RuGa$_3$Ni$_{16}$Al$_4$ (R3m) was studied in ML-r²SCAN, where its phonon-limited resistivity at 300 K equals 27.6 μΩ cm.

Mn2AsO5F5 (P2/c) was studied in ML-r2SCAN+rVV10, where its mean electron mass equals 4.3 m_e.

ordered Ge$_{0.5}$Si$_{0.5}$S$_2$ (I-4) was studied in ML-HSE, where its estimated band gap equals 3.54 eV.

Within ML-r2SCAN+rVV10, CuGa$_2$AsTe$_2$ (I-4m2) (temperature: 300) is found to have a mean lattice thermal conductivity with one isotope of each element at 300 K by the Boltzmann equation in r2SCAN of 14.3 W/(m K).